tetragonal WO$_{3}$ (001)/rock-salt LiI (111) | ML-r²SCAN+rVV10 (remark: this method failed a lab check) | ideal work of separation 0.4 J m⁻²
tetragonal Tb$_{2}$O$_{2}$Te (103)/orthorhombic FeSe$_{2}$ (010) | ML-r²SCAN+rVV10 (remark: this method failed a lab check) | ideal work of separation 0.8 J m⁻²